* CoO (100) [Fm-3m]/CeO2 (110) [Fm-3m] interface: ML-r2SCAN+rVV10 with HSE06 band edges valence band offset ΔEv (positive if lower in the substrate) 1.51 eV
* BaMg3C4O12 (R32, no. 155), point defect Cl(O): ML-r2SCAN with HSE06 band edges (remark: further charges may be stable) charge-state transition level (+/0) referenced to the VBM 4.02 eV
* AuYMg2Te5 (Cmc21, no. 36): ML-r2SCAN+rVV10 formation energy from the elements -0.88 eV/atom
* Sb(0001) on HfC(001) (rock salt structure): ML-r2SCAN+rVV10 (remark: this method failed a lab check) ideal work of separation 0.70 J/m^2